# Approximate values from a learned model for real and hypothetical materials

ML-r2SCAN meta-GGA gives orthorhombic B14P2Pt7Au [Cmcm] a cohesive energy E_c of 5.84 eV atom⁻¹.
ML-r2SCAN meta-GGA gives Pd4CdSi [Pnma] a cohesive energy E_c of 4.23 eV atom⁻¹.
ML-r²SCAN+rVV10 gives Pd4Ta5Bi [I4/mmm] a cohesive energy E_c of 6.35 eV atom⁻¹.
ML-r2SCAN meta-GGA gives orthorhombic Cu2NiCoMg2 [Ama2] a cohesive energy E_c of 3.49 eV atom⁻¹.
ML-r2SCAN meta-GGA predicts that monoclinic PtGdLiO3 [C2/m] has a cohesive energy E_c of 5.59 eV atom⁻¹.
ML-r2SCAN meta-GGA gives monoclinic TaZnCuO5 [P21] a cohesive energy E_c of 5.29 eV atom⁻¹.
ML-r2SCAN meta-GGA predicts that orthorhombic GaAg3Sr2 [Pmm2] has a cohesive energy E_c of 2.81 eV atom⁻¹.
ML-r2SCAN meta-GGA predicts that rhombohedral Th3ZrC4 [R-3m] has a cohesive energy E_c of 7.28 eV atom⁻¹.
ML-r2SCAN meta-GGA gives monoclinic Ta12Ca3S31 [Pm] a cohesive energy E_c of 5.51 eV atom⁻¹.
ML-r²SCAN+rVV10 predicts that ZrSe5 [Cm] has a cohesive energy E_c of 4.00 eV atom⁻¹.
ML-r2SCAN meta-GGA gives monoclinic Bi8Hg2Nb3LaO25 [Cc] a cohesive energy E_c of 4.70 eV atom⁻¹.
ML-r2SCAN meta-GGA predicts that monoclinic Pd4VZr2P4 [Pm] has a cohesive energy E_c of 5.12 eV atom⁻¹.
ML-r2SCAN meta-GGA gives monoclinic PtRhLa4 [C2/c] a cohesive energy E_c of 5.18 eV atom⁻¹.
ML-r2SCAN meta-GGA predicts that monoclinic NpBa2Rb3O6 [C2/m] has a cohesive energy E_c of 4.87 eV atom⁻¹.
ML-r²SCAN+rVV10 gives triclinic C26H26Cl2N4O2 [P-1] a cohesive energy E_c of 4.94 eV atom⁻¹.
ML-r2SCAN meta-GGA predicts that tetragonal Rh4CaAs2 [P42/mnm] has a cohesive energy E_c of 4.91 eV atom⁻¹.
ML-r2SCAN meta-GGA gives hexagonal Ba2Sc3NbH2C40 [P-6m2] a cohesive energy E_c of 7.08 eV atom⁻¹.
ML-r²SCAN+rVV10 gives cubic FeNbLiGe [F-43m] a cohesive energy E_c of 4.62 eV atom⁻¹.
ML-r2SCAN meta-GGA gives orthorhombic AlGaCs4Sb4 [Pnma] a cohesive energy E_c of 2.53 eV atom⁻¹.
ML-r2SCAN meta-GGA predicts that orthorhombic Sn7Zn2Sr3 [Cmmm] has a cohesive energy E_c of 2.98 eV atom⁻¹.
ML-r2SCAN meta-GGA gives monoclinic Co8U3Si6 [C2/m] a cohesive energy E_c of 5.35 eV atom⁻¹.
ML-r2SCAN meta-GGA predicts that rhombohedral AlAu2Ge [R-3m] has a cohesive energy E_c of 3.66 eV atom⁻¹.
ML-r2SCAN meta-GGA predicts that Mg3Zn8NiPd9Pt3 [P1] has a cohesive energy E_c of 3.72 eV atom⁻¹.
ML-r2SCAN meta-GGA predicts that tetragonal Gd2PdNiTi2Ge2 [P-4m2] has a cohesive energy E_c of 4.92 eV atom⁻¹.
ML-r2SCAN meta-GGA predicts that orthorhombic ZrHfLaN2 [Immm] has a cohesive energy E_c of 6.56 eV atom⁻¹.
ML-r2SCAN meta-GGA predicts that trigonal Al8Ag3Sr [P3m1] has a cohesive energy E_c of 3.34 eV atom⁻¹.
ML-r²SCAN+rVV10 predicts that monoclinic Na2InNi3H9Rh2F3 [P21/m] has a cohesive energy E_c of 3.46 eV atom⁻¹.
ML-r2SCAN meta-GGA predicts that orthorhombic MoZrO3 [Pnma] has a cohesive energy E_c of 6.68 eV atom⁻¹.
ML-r2SCAN meta-GGA predicts that Ru6NiRh [Pmmm] has a cohesive energy E_c of 5.86 eV atom⁻¹.
ML-r2SCAN meta-GGA gives triclinic NiCeSi2 [P-1] a cohesive energy E_c of 5.27 eV atom⁻¹.
ML-r2SCAN meta-GGA gives triclinic K2C5O9N8 [P-1] a cohesive energy E_c of 4.48 eV atom⁻¹.
ML-r2SCAN meta-GGA predicts that tetragonal Zn4AlMg8 [P4mm] has a cohesive energy E_c of 1.79 eV atom⁻¹.